Predictions of a model fitted to DFT for known or invented materials.

Calculations on Sr4AcY3O10 in P-4, No. 81 with ML-r2SCAN yield a polaron-renormalised hole mass of 6.7 mₑ.

Calculations on FeScSn in F-43m, No. 216 with ML-r2SCAN yield a polaron-renormalised hole mass of 1.48 mₑ.

Calculations on Sb2Se7 in P-1 with ML-r²SCAN+rVV10 and r²SCAN yield a polaron-renormalised hole mass of 1.14 mₑ.

Calculations on AlVO4 in C2/m, No. 12 with ML-r2SCAN yield a polaron-renormalised hole mass of 9.3 mₑ.

Calculations on TbCrN3 in P2_1/m, No. 11 with ML-r2SCAN yield a polaron-renormalised hole mass of 1.61 mₑ.

With ML-r²SCAN+rVV10 and r²SCAN, we obtain for ZnInAlO2S2 in P1, No. 1 a polaron-renormalised hole mass of 2.39 mₑ.

Calculations on Ca2Y2O5 in P2_1/m, No. 11 with ML-r2SCAN yield a polaron-renormalised hole mass of 5.0 mₑ.

Calculations on ordered In0.25Al0.75P in I4_1/a, No. 88 with ML-r2SCAN yield a polaron-renormalised hole mass of 0.75 mₑ.